Approximate values from a learned model for real and hypothetical materials (not first-principles results):

ML-r²SCAN+rVV10 predicts that As2S3(010) [P2_1/c] covered by Mg2Ge(111) [Fm-3m] (remark: this method failed a lab check) has a work of separation of 0.52 J/m².